{"formula": "ReMn3Na4Si4O24", "sg": "#148", "xc": "ML-r²SCAN shifted to the HSE06 gap", "Abbe number (ν_d)": 7}